Machine-learning estimates, not calculations

zinc-blende AsGa [No. 216], complex of a Mn interstitial and a Li interstitial (Mn_i–Li_i) by ML-predicted HSE06 => binding energy of the complex for Fermi level in the middle of the gap (> 0 is attractive) 0.01 eV
β-N4Si3 [No. 176], complex of a Mn atom occupying a Si lattice site and a Cd atom occupying a Si lattice site (Mn_Si–Cd_Si) by ML-estimated HSE06 => binding energy of the complex for (Cd_Si–Mn_Si)× from Cd_Si′ + Mn_Si• (> 0 is attractive) 1.06 eV
GaInO4Zn [No. 10], complex of a Li atom occupying a Zn lattice site and a La atom occupying a Ga lattice site (Li_Zn–La_Ga), ordered mixed crystal by ML-HSE06 => binding energy of the complex for neutral pair from neutral constituents (> 0 is attractive) 0.41 eV
rutile O2Sn, complex of a Cl interstitial and a Zn atom occupying a Sn lattice site (Cl_i–Zn_Sn) by surrogate HSE06 => binding energy of the complex for neutral pair from neutral constituents (> 0 is attractive) 3.69 eV
wurtzite GaN, complex of a Cr interstitial and a Ge atom occupying a Ga lattice site (Cr_i–Ge_Ga) by ML-estimated HSE06 => binding energy of the complex for Fermi level at the conduction band minimum (> 0 is attractive) 0.2 eV
monoclinic HfO2 [P21/c], interstitial Hf next to interstitial N by surrogate HSE06 => binding energy of the complex for (Hf_i–N_i)× from Hf_i••• + N_i′′′ (> 0 is attractive) 3.18 eV
HfO4Zr [No. 7], complex of an In atom occupying a Hf lattice site and a C atom occupying an O lattice site (In_Hf–C_O), ordered mixed crystal by ML-HSE06 => binding energy of the complex for Fermi level at the conduction band minimum (> 0 is attractive) -0.19 eV
diamond cubic Si [Fd-3m], As on Si's site next to interstitial Cu by ML-predicted HSE06 => binding energy of the complex for (As_Si–Cu_i)• from As_Si• + Cu_i× (> 0 is attractive) 0.04 eV
bixbyite In2O3, complex of a Zn atom occupying an In lattice site and a Nb atom occupying an In lattice site (Zn_In–Nb_In) by ML-HSE06 => binding energy of the complex for (Nb_In–Zn_In)•• from Nb_In•• + Zn_In× (> 0 is attractive) 0.38 eV
wurtzite OZn [No. 186], complex of a Zn monovacancy and an As atom occupying an O lattice site (V_Zn–As_O) by estimated HSE06 => binding energy of the complex for neutral pair from neutral constituents (> 0 is attractive) 3.83 eV
wurtzite AlN, complex of a Be interstitial and a Ge atom occupying an Al lattice site (Be_i–Ge_Al) by surrogate HSE06 => binding energy of the complex for neutral pair from neutral constituents (> 0 is attractive) 1.17 eV
α-SnO [P4/nmm], Cd on Sn's site next to Mo on Sn's site by surrogate HSE06 => binding energy of the complex for neutral pair from neutral constituents (> 0 is attractive) 1.19 eV
zinc-blende GeSi, complex of an O atom occupying a Si lattice site and a K atom occupying a Si lattice site (O_Si–K_Si), ordered mixed crystal by estimated HSE06 => binding energy of the complex for (K_Si–O_Si)′ from K_Si′ + O_Si× (> 0 is attractive) 1.92 eV
zircon-type HfO4Si, complex of a N atom occupying an O lattice site and a La atom occupying a Hf lattice site (N_O–La_Hf) by surrogate HSE06 => binding energy of the complex for (La_Hf–N_O)••• from La_Hf′ + N_O•••• (> 0 is attractive) 1.89 eV
theta-Al2O3 [C2/m], interstitial Cl next to interstitial Mn by estimated HSE06 => binding energy of the complex for (Cl_i–Mn_i)• from Cl_i× + Mn_i• (> 0 is attractive) 0.92 eV
4H-CSi, complex of a Cl interstitial and an O atom occupying a C lattice site (Cl_i–O_C) by ML-HSE06 => binding energy of the complex for (O_C–Cl_i)′ from O_C× + Cl_i′ (> 0 is attractive) 1.92 eV
zinc-blende AsB, complex of a Mn interstitial and a Be interstitial (Mn_i–Be_i) by ML-HSE06 => binding energy of the complex for (Be_i–Mn_i)× from Be_i× + Mn_i× (> 0 is attractive) 0.56 eV
quartz (O2Si) [No. 154], complex of an O self-interstitial and a K interstitial (O_i–K_i) by estimated HSE06 => binding energy of the complex for (K_i–O_i)× from K_i• + O_i′ (> 0 is attractive) 1.7 eV
2H-WSe2 [P63/mmc], Ta on W's site next to Ta on W's site by surrogate HSE06 => binding energy of the complex for neutral pair from neutral constituents (> 0 is attractive) -0.15 eV
zinc-blende GaP [F-43m], Cd on Ga's site next to interstitial Li by ML-estimated HSE06 => binding energy of the complex for (Cd_Ga–Li_i)× from Cd_Ga′ + Li_i• (> 0 is attractive) 0.52 eV
c-BN, complex of a C atom occupying a N lattice site and an Ag atom occupying a B lattice site (C_N–Ag_B) by ML-predicted HSE06 => binding energy of the complex for (Ag_B–C_N)′′ from Ag_B′ + C_N′ (> 0 is attractive) -0.34 eV
zinc-blende InP [No. 216], complex of a N interstitial and a Mn interstitial (N_i–Mn_i) by estimated HSE06 => binding energy of the complex for (Mn_i–N_i)• from Mn_i• + N_i× (> 0 is attractive) 1.27 eV
MgO [Fm-3m], Lu on Mg's site next to P on Mg's site by estimated HSE06 => binding energy of the complex for neutral pair from neutral constituents (> 0 is attractive) 2.24 eV
diamond-cubic Ge [No. 227], complex of a Cu interstitial and substitutional Bi (Cu_i–Bi_Ge) by ML-predicted HSE06 => binding energy of the complex for (Bi_Ge–Cu_i)× from Bi_Ge• + Cu_i• + 2 e⁻ (> 0 is attractive) -0.04 eV
N2OSi2 [No. 36], complex of a Sb atom occupying a Si lattice site and a B atom occupying a Si lattice site (Sb_Si–B_Si) by ML-estimated HSE06 => binding energy of the complex for (B_Si–Sb_Si)′′ from B_Si′ + Sb_Si′ (> 0 is attractive) -0.08 eV
2H-WS2 [P63/mmc], Re on W's site next to a vacancy of S by ML-estimated HSE06 => binding energy of the complex for Fermi level at the conduction band minimum (> 0 is attractive) 0.87 eV
monoclinic O2Zr, complex of a Te atom occupying an O lattice site and a Hf atom occupying a Zr lattice site (Te_O–Hf_Zr) by estimated HSE06 => binding energy of the complex for (Hf_Zr–Te_O)′′ from Hf_Zr× + Te_O′′ (> 0 is attractive) 0.26 eV